crystal; space group; method; formation energy [eV atom⁻¹]
InSiSe₃; C2/m; ML-r2SCAN+rVV10; -0.53
AgSn3(HPO4)2(PO4); C2/c; ML-r2SCAN+U; -1.86
ZrZnMgS₄; P4₁22; ML-r2SCAN+rVV10; -1.50
Al₂SbP; P4̄m2; ML-r2SCAN+rVV10; -0.41
RuAgCl₆; R3̄; ML-r2SCAN+D4; -0.67
CoTa2S6; P21/m; ML-r2SCAN+rVV10; -0.94
NaRbGa6Ge2Sb4; Pm; ML-HSE; -0.21
PdCuNiF₆; P4₂nm; ML-r²SCAN; -1.79
Sn₂RhNiSr; P4/nmm; ML-r²SCAN; -0.55
AlRhGaSc; F4̄3m; ML-r²SCAN; -0.76
Ga₂PdIrCa; P4/nmm; ML-r²SCAN; -0.71
PdZn₆AgBa₂; C2/m; ML-r²SCAN; -0.26
ZnNbMgCa₂; Cmcm; ML-r²SCAN; 0.03
Zn₃Gd; P1̄; ML-r²SCAN; -0.36
NiBiLiTeO₆; R3; ML-HSE; -1.31
Pt₉ZnTi₂; P4/mmm; ML-r²SCAN; -0.78
InHf₄SiC₂; P6̄m2; ML-r²SCAN; -0.83
MnK₆F₁₂; R3̄; ML-r2SCAN+U; -2.58
Ti₅GeSi₂; Cmcm; ML-GGA-PBEsol; -0.76
Sn₄Cd₈S₁₅; P2₁2₁2; ML-r2SCAN+rVV10; -0.62
La3Sc2Sn2O2; P-31m; ML-HSE06+D3; -1.84
C₁₄H₁₅Cl₂HgN₃; P1̄; ML-r2SCAN+rVV10; -0.10
TcNb₁₀UBi₄O₃₆; P1̄; ML-r²SCAN; -2.58
Pt₉Ag₂Cu; P4/mmm; ML-r²SCAN; -0.06